# Values estimated by a neural network (not first-principles results)

With ML-r2SCAN with HSE06 band edges, we obtain for C at the N position (C_N) in HfMgN₂ in #141 (optimal growth conditions for forming the defect) (remark: further charges may be stable) a formation energy for E_F in the middle of the band gap of 1.80 eV.